Estimated by a model fitted to DFT

Formula	Method	Remark	Work of separation [J/m2]
P-3m1 Co2AlSi2(01-11) on I4/mcm Co2B(211)	ML-r2SCAN+rVV10	-	3.8
cubic LaZn (110)/rhombohedral PdCoO2 (01-12) stack	ML-r2SCAN+rVV10	-	2.9
hexagonal Ti2GaC (0001)/cubic ScPd3 (110) stack	ML-r2SCAN+rVV10	-	4.4
P63/mmc Dy(0001) on Cmce CoGe2(110)	ML-r2SCAN+rVV10	-	3.5
D8m W5Si3 (110)/hexagonal La (0001) stack	ML-r2SCAN+rVV10	-	3
Fd-3m LaMg2(110) on Fm-3m Rh(100)	ML-r2SCAN+rVV10	-	4.1
CuAu-type NbIr (101)/tetragonal Nb3Si2 (110) stack	ML-r2SCAN+rVV10	-	4.6
face-centered cubic Ag (111)/cubic Laves phase ScNi2 (111) stack	ML-r2SCAN+rVV10	-	3
cubic Ge (100)/B3 BeTe (100) stack	ML-r2SCAN+rVV10	-	1
R-3m Sb(0001) on Fm-3m Cs2SnCl6(100)	ML-r2SCAN+rVV10	this method failed a lab check: work of separation	0.2
P63/mmc PtSn(10-11) on P4/mmm Sr2Nb5O9(001)	ML-r2SCAN+rVV10	-	1.7
hexagonal Pt2Ge (10-11)/L12 Ni3Si (100) stack	ML-r2SCAN+rVV10	-	3.9
hexagonal Tm (10-10)/tetragonal Nb3Si2 (100) stack	ML-r2SCAN+rVV10	-	3.3
tetragonal Zr9S2 (101)/tetragonal InBi (102) stack	ML-r2SCAN+rVV10	-	2.4
1T-PtTe2 (0001)/hexagonal YCu5 (10-10) stack	ML-r2SCAN+rVV10	-	1.7
I4/mmm TiAl3(101) on P4/mmm MnGa(001)	ML-r2SCAN+rVV10	-	3.5
Rh (111)/SiC (10−10) (4H type) stack	ML-r2SCAN+rVV10	this method failed its lab check	3.8
Pm-3m RuAl(111) on Pnma Pt3Ge2(001)	ML-r2SCAN+rVV10	-	3.4
hexagonal Ti2AlC (0001)/hexagonal SrIn2P2 (0001) stack	ML-r2SCAN+rVV10	this method failed a lab check: work of separation	2.8
tetragonal MoSi2 (001)/cubic ScAl3 (100) stack	ML-r2SCAN+rVV10	-	2.7
hexagonal Hf5Si3 (10-10)/orthorhombic ZrGeTe4 (010) stack	ML-r2SCAN+rVV10	this method failed a lab check: work of separation	1.9
rhombohedral NdAlO3 (0001)/trigonal La2O2S (0001) stack	ML-r2SCAN+rVV10	-	1.1
cubic Co2MnSi (211)/orthorhombic PbBr2 (001) stack	ML-r2SCAN+rVV10	this method failed a lab check: work of separation	0.9
hexagonal AlB2 (0001)/trigonal Ti3O (0001) stack	ML-r2SCAN+rVV10	-	7.2